* zirconium indium silicide ZrIn5Si [P-62m, No. 189], (11-21) facet: ML-DFT-r2SCAN work function Φ 4.10 eV
* 83SiO2·17MgO glass: ML-DFT-r2SCAN (remark: a learned potential made the glass) formation energy -2.91 eV/atom
* magnesium aluminum oxide MgAl2O4 [Fd-3m, No. 227], magnesium self-interstitial (Mg_i), at the allowed chemical potentials that minimize its formation energy: ML-r²SCAN with HSE06 band edges (remark: further charges may be stable) energy of defect formation with the Fermi level at the gap centre 1.74 eV
* Ti5Sn2H8 [Cmmm], (010) surface: ML-DFT-r2SCAN surface energy per unit area 0.66 J m⁻²
* IrTe2–1L PtSe2 interface: ML-r²SCAN+rVV10 ideal work of separation (unrelaxed) 0.38 J m⁻²
* CaPb [P4/mmm], (110) surface: ML-r²SCAN+rVV10 work function Φ 3.30 eV
* Li solute in Cu at 500 K: ML-DFT-r2SCAN free energy of grain boundary segregation -0.25 eV
* Zn2SnSiSb4 [I-4]: ML-DFT-r2SCAN hole effective mass 0.254 m_0